Rb3WCl7 (P4/mbm) | ML-r2SCAN+U+rVV10 | m_e* along c: 7.4 mₑ
K4GdV3W3Se2O26 (P-3m1) | ML-DFT-r2SCAN | m_e* along c: 11.9 mₑ
Cu2ZnO3 (Pmmn) | ML-DFT-r2SCAN | m_e* along c: 27.1 mₑ
BaLi2Zn2Ge6P8 (Pbam) | ML-DFT-r2SCAN | m_e* along c: 0.31 mₑ
MgGa2TeSeO2 (P-3) | ML-r2SCAN+rVV10 | m_e* along c: 0.52 mₑ
Ba24Nb15O60(SeO4) (R3m) | ML-DFT-r2SCAN | m_e* along c: 11.1 mₑ
SrB2O3F2 (P31m) | ML-DFT-r2SCAN | m_e* along c: 0.52 mₑ
CoGa2TiO6 (R3) | ML-r2SCAN+U | m_e* along c: 9.3 mₑ
BaAl2(PO4)2F2 (P2_12_12_1) | ML-DFT-r2SCAN | m_e* along c: 0.52 mₑ
Ca4SnAs4 (P4_2/nmc) | ML-r2SCAN+rVV10 | m_e* along c: 0.78 mₑ
Rb3Mg2ICl6 (I4/mmm) | ML-r2SCAN+rVV10 | m_e* along c: 0.42 mₑ
BaGaF5 (P212121) | ML-DFT-r2SCAN | m_e* along c: 0.56 mₑ
BaCa3Ge2 (Pmc21) | ML-DFT-r2SCAN | m_e* along c: 0.45 mₑ
SrCa2PtO5 (Immm) | ML-DFT-r2SCAN | m_e* along c: 2.09 mₑ
TiV2SnAu2O10 (P-1) | ML-r2SCAN+U | m_e* along c: 1.62 mₑ
Fr2O (R-3m) | ML-r2SCAN+rVV10 | m_e* along c: 0.29 mₑ
SrSn2O5 (Cmcm) | ML-r2SCAN+U | m_e* along c: 0.29 mₑ
Y2Cd3Hg3P2S6 (R-3m) | ML-r2SCAN+rVV10 | m_e* along c: 0.34 mₑ
ordered K0.5Na1.5ZrPbF8 (I-4) | ML-DFT-r2SCAN | m_e* along c: 7.8 mₑ
MoN2 (P6_3/mmc) | ML-DFT-r2SCAN | m_e* along c: 0.84 mₑ
Tl4NdDy3P8 (R-3m) | ML-r2SCAN+rVV10 | m_e* along c: 0.48 mₑ
EuAl2Se2O2 (Cccm) | ML-r2SCAN+rVV10 | m_e* along c: 0.64 mₑ
NaErF4 (P3) | ML-DFT-r2SCAN | m_e* along c: 0.57 mₑ
Sr2Ca5SbSN7 (P-1) | ML-DFT-r2SCAN | m_e* along c: 1.27 mₑ